Machine-learning estimates for possibly hypothetical materials (not first-principles results):

- Cu1 N4 O12 Zn1 (C2/c): ML-DFT-r2SCAN shear modulus 12 GPa
- KHS3 (P21): ML-r2SCAN+rVV10 predicted band gap 2.0 eV
- La2InF (P4/nmm): ML-DFT-r2SCAN predicted band gap 0.0 eV
- bilayer of LaTe2S: ML-r2SCAN+rVV10 (remark: this method failed a lab check) work of separation 0.38 J/m²
- Co3 Mn2 U2 (001) surface (C2/m): ML-DFT-r2SCAN work function 3.8 eV
- amorphous Sc0.7Al0.3O1.5/GaN interface: ML-r2SCAN with hybrid band edges (remark: a learned potential made the glass; this method failed a lab check) electron barrier 2.0 eV
- Li1 Mg1 Pd1 Sn1 (F-43m): ML-DFT-r2SCAN phonon-limited resistivity at 300 K 8 μΩ cm
- Mn2Cu3Ge (P63/mmc): ML-DFT-r2SCAN shear modulus 66 GPa